Surrogate-model predictions

formula & symmetry & system & theory & result \\
\hline
fluorite CaF2 & - & C on F's site next to interstitial Cl & ML-HSE06 & energy gain upon C_F(-1) + Cl_i(-1) → C_F–Cl_i(-2) 0.58 eV \\
wurtzite AlN & - & first-neighbour pair formed by the Li interstitial and an empty Al lattice site & ML-HSE06 & binding energy for all-neutral constituents 6.02 eV \\
zinc-blende GaAs & - & nearest-neighbour pair of O at a site normally held by As and Se substituting for As & ML-predicted HSE06 & pair binding energy for a Fermi level at mid-gap 0.12 eV \\
4H-SiC & P63mc & Au at a site normally held by Si with substitutional P on the C site as its nearest neighbour & ML-HSE06 & fixed-charge binding energy (q = +1) 0.67 eV \\
zinc-blende InP & - & F on P's site next to F on P's site & ML-HSE06 & binding energy (positive if they attract) (F_P(+1) + F_P(+1) → F_P–F_P(+2)) 1.07 eV \\
Cu2O & Pn-3m & Hf_Cu substitution beside F in place of one O atom & ML-estimated HSE06 & binding energy for F_O(0) + Hf_Cu(+1) → F_O–Hf_Cu(+1) 0.28 eV \\
β-Si3N4 & - & extra, interstitial C atom beside Hf replacing a Si atom & estimated HSE06 & energy released by the reaction Hf_Si(0) + C_i(0) → Hf_Si–C_i(0) 0.77 eV \\
crystalline InGaZnO4, with Ga and Zn ordered in rows & - & Si replacing a Ga atom paired with the In vacancy & surrogate HSE06 & neutral binding energy 1.96 eV \\
HfSiO4 & I41/amd & extra, interstitial Cu atom beside Lu substituting for Hf & estimated HSE06 & fixed-charge binding energy (q = -2) -0.05 eV \\
HfO2 & Pca21 & first-neighbour pair formed by As on the Hf sublattice and one Ta atom in place of a host Hf atom & ML-HSE06 & binding energy evaluated at the conduction band's bottom -0.94 eV \\
wurtzite GaN & - & Hf_Ga-Cr_i complex & estimated HSE06 & binding energy (positive if they attract) (Fermi level at the valence band's top) -1.38 eV \\
α-quartz SiO2 & - & single Ga atom replacing Si directly beside Y substituting for Si & estimated HSE06 & binding energy (positive if they attract) (Ga_Si(0) + Y_Si(+1) → Ga_Si–Y_Si(+1)) 1.43 eV \\